{"formula": "Mg₂NiSr₂", "sg": "C2/c, monoclinic", "xc": "ML-DFT-r2SCAN", "plasma frequency [eV]": 2.77}
{"formula": "MgRuW₂", "sg": "Pnma, orthorhombic", "xc": "ML-DFT-r2SCAN", "plasma frequency [eV]": 3.30}